Estimates, from a fitted model

Columns: ML-estimated volume per atom [Å³]; ML-estimated formation enthalpy [eV/at.]; ML-estimated bulk modulus [GPa]; ML-estimated Debye temperature θ_D [K]; ML-estimated melting point T_m [kelvins]
AlGa4AgSe8 24.5 -0.75 43.8 233 1234
Ba9Hf2N12 21.0 -0.97 61 236 1504
Zr0.25Ti0.75 18.99 -0.04 97 329 1699
Mn3As4(OF)6 14.53 -2.09 54 328 933
Na2ScSi2O6F 12.38 -3.21 86 562 1537
Mn2H16PdBr4N6 12.27 -0.52 22.2 253 603
Lu2P2O7 [Fd-3m] 11.98 -3.26 147 432 1723
Na4SbGaO6 11.51 -2.00 88 486 1518
NaK3SiO4 [I4_1/a] 16.26 -2.38 44.2 364 1162
AuC6BrF10 14.72 -1.14 9.4 155 374
H2C6I2NCl3O 18.46 -0.06 9.6 160 479
Li2Zn3H2S3O12F4 10.76 -1.93 48.6 412 816
CsLuZnSe3 29.2 -1.59 27.2 173 1514
MgBrI 31.0 -1.53 18.8 167 907
Sr2CaFeO6 13.21 -2.46 117 437 1709
Sc2Ti6PH13Cl2O11 [Cc] 10.83 -1.84 58 446 1044
TlYbO2 16.16 -2.50 89 240 1713
AsI2AuF12 [P2_1/c] 16.64 -1.57 15.2 163 402
Ti2Si 15.60 -0.72 141 591 2399
Ca5As1.5Sb1.5 29.0 -1.21 42.9 292 1744
SmInZn 23.5 -0.53 64 274 1376
DyCr2H6NO9 9.40 -1.65 64 451 945
Mg2IrH6 8.31 -0.37 72 462 1138
Rb3In2Br9 34.6 -1.51 13.0 126 731
ScSbAu 21.5 -0.76 87 240 1478
BaSc2NiO5 12.59 -3.09 139 442 2231
GdV2 19.24 0.02 79 218 1478
CsFe4W5O20 13.61 -2.07 88 322 1392
MgPdSn 19.83 -0.59 86 265 1218
Y2CrC3 13.52 -0.51 147 508 2239
Zr3CdO 18.00 -1.30 133 304 1873
Li2NiCl4 18.91 -1.65 28.5 292 846